Estimates only: a machine-learned model predicted what each named method would give, and no value below is a calculation or measurement. Some random noise has been added.

In this work, the full dissociation energy (cost of separating the cluster into a vacancy and individual dopants, all neutral) for a vacancy with two Si and two Se on neighbouring lattice sites in germanium at the ML-HSE06 level is 4.03 eV.
For the Hf interstitial at the plane of contact between Yb and SiGe(110) (remark: an idealized interface), we find the ML-r2SCAN segregation energy per atom (most stable interface position minus a position inside the semiconductor) to be -2.2 eV.
Going by ML-r2SCAN, the segregation energy per atom (most stable interface position minus a position inside the semiconductor) for the Au₃Zn/Si(111) interface with an extra Ti atom between lattice sites (remark: an idealized interface) should be about -1.3 eV.
The entry for F on S's site next to interstitial O in 2H-WS2 (P63/mmc) records the ML-HSE06 Eb (energy released on pairing) for neutral defects as 1.3 eV.
The work of separation after relaxation for a film of Ag(111) on MoO₂(1̄01) (tugarinovite structure) with 12.0 atoms/nm² of Al at the interface (remark: not checked against measurements), according to ML-r2SCAN, is 1.68 J/m^2.
The ML-r2SCAN dopant segregation energy for one C atom in an interstitial position at the interface of Ni on Si(001) (remark: an idealized interface) is -2.65 eV.
The predicted dopant segregation energy (best interface site relative to the semiconductor interior, negative if the interface is preferred) for a single N atom replacing Si at the junction of Ti₂In₅ and Si(111) (remark: an idealized interface), using ML-r2SCAN, is -2.5 eV.
System: Nb on Si's site next to interstitial Ti in 4H-SiC (P63mc); functional: ML-HSE06; pair binding energy (neutral pair from neutral constituents, positive if bound): 1.5 eV.
With exchange and correlation described by ML-r2SCAN, the solute segregation energy (energy with the dopant at its preferred interface site less that with it in the semiconductor) for the a-ScTaO₄/SiGe(001) heterointerface hosting one B atom in an interstitial position (remark: an idealized interface; a learned potential made the glass) is -2.94 eV.
For an overlayer of Cu(111) on Ni₂Si(210) (Co2Si structure) with 3.2 atoms of H per square nanometre at the buried interface (remark: not checked against measurements), we find the ML-r2SCAN work of adhesion (energy per area to part the interface into relaxed surfaces, leaving the impurity where the energy is lower) to be 2.6 J/m^2.
